Rough figures, taken from calculations and perturbed at random

approximate HSE06 gives a Li_Al substitution beside lithium in place of one aluminum atom in wurtzite AlN (P63mc) (remark: Li_Al–Li_Al(-4) may not be converged; Li_Al–Li_Al can rearrange into a lower defect) a binding energy (positive if they attract) (Fermi level at the conduction band's bottom) of -2.28 eV. approximate HSE06 predicts that the Ga_Al-Si_Al pair in θ-Al2O3 (C2/m) has a neutral-state association energy of 0.44 eV. approximate HSE06 gives a Hf vacancy beside Si at a Hf site in monoclinic HfO2 (P21/c) (remark: Si_Hf–v_Hf can rearrange into a lower defect) a binding energy of the -3 complex of 2.18 eV. approximate HSE06 gives a nearest-neighbor pair of Ga in place of one Ge atom and Al at a Ge site in rutile GeO2 (remark: the host may rearrange around Al_Ge–Ga_Ge(+1)) a binding energy (positive if they attract) (Fermi level at the valence band's top) of 0.54 eV. approximate HSE06 predicts that P on Si's site next to Y on Zr's site in zircon, ZrSiO4 has a binding energy of the +1 complex of 0.41 eV. approximate HSE06 predicts that substitutional silicon on the gallium sublattice next to substitutional tin on the gallium sublattice in wurtzite GaN (P63mc) has a binding energy (Fermi level at the valence band's top) of -0.41 eV. approximate HSE06 gives interstitial Cu and B on the Si sublattice side by side in alpha-quartz SiO2 (P3221) (remark: the host may rearrange around B_Si–Cu_i(-2); the host may rearrange around Cu_i(-1)) an equilibrium binding energy at the conduction band's bottom of 0.07 eV. approximate HSE06 gives gallium replacing a hafnium atom paired with an extra, interstitial hydrogen atom in HfZrO4 (Pc) (an ordered alloy) a reaction energy gain for Ga_Hf(-1) + H_i(+1) → Ga_Hf–H_i(0) of 0.85 eV. approximate HSE06 predicts that the nearest-neighbour configuration of Sc at a site normally held by Zr and the Y_Zr substitutional defect in monoclinic ZrO2 (remark: the host may rearrange around Sc_Zr–Y_Zr(0)) has a binding energy (positive if they attract) (Sc_Zr(0) + Y_Zr(0) → Sc_Zr–Y_Zr(0)) of 1.05 eV. approximate HSE06 gives the C_Si-Cr_i complex in diamond cubic Si a complex binding energy for total charge 0 of 0.56 eV. approximate HSE06 gives Ga on Si's site next to Ga on Si's site in 4H-SiC (P63mc) a E_B (neutral) of -0.02 eV.